Machine-learning estimates for real and hypothetical materials (not simulated directly).

When Rb3KNa2Bi2 (P3m1) is calculated with ML-r²SCAN+rVV10, the electron effective mass is 0.110 m₀. We ran ML-r²SCAN with HSE06's shift on amorphous Si0.78B0.17Al0.05O1.305N0.39 (remark: a learned potential made the glass; this method failed a lab check) and found that its estimated Tauc gap is 5.75 eV. When ML phosphorene/Pt3Sn(111) is calculated with ML-r²SCAN+rVV10 with HSE06 band edges (remark: this method failed a lab check), the electron barrier height is 0.44 eV. When the junction between In0.1875Al0.0625Ga0.75As and AlP grown on GaAs(110) is calculated with ML-HSE06+SOC (remark: this method failed a lab check), the ΔEv (In0.1875Al0.0625Ga0.75As relative to AlP) is 1.00 eV.